Approximate values from a learned model

According to ML-r2SCAN+rVV10 with HSE06 band edges, a Cmcm BaCu4S3(011)/P21/c Ba2TiO4(001) junction, coincidence cell 2 has a conduction offset (film less substrate) of -2.50 eV.
According to ML-r2SCAN+rVV10 with HSE06 band edges, Fm-3m CaF2(110) on I-42d ZnGeAs2(101), fit 2 has a conduction offset (film less substrate) of 3.26 eV.
At the ML-r2SCAN+rVV10 with HSE06 band edges level, a Fdd2 PtF4(010)/Fd-3m Si(110) junction shows a conduction offset (film less substrate) of 0.58 eV.
According to ML-r2SCAN+rVV10 with HSE06 band edges, I-42d ZnSnP2(110) on P63/mmc WSe2(0001) has a conduction offset (film less substrate) of -0.17 eV.
According to ML-r2SCAN+rVV10 with HSE06 band edges, I-42d CuBSe2(110) on P2/c ScTaO4(110) has a conduction offset (film less substrate) of 0.00 eV.
At the ML-r2SCAN+rVV10 with HSE06 band edges level, a P4/nmm SrTiN2(001)/Fd-3m Ge(100) junction shows a conduction offset (film less substrate) of -0.13 eV.
At the ML-r2SCAN+rVV10 with HSE06 band edges level, a R-3m NaLuS2(0001)/P4/nmm SnO(001) junction shows a conduction offset (film less substrate) of 2.87 eV.
According to ML-r2SCAN+rVV10 with HSE06 band edges, an I4/mmm La2O2Te(102)/Amm2 BaTiO3(100) junction has a conduction offset (film less substrate) of 1.66 eV.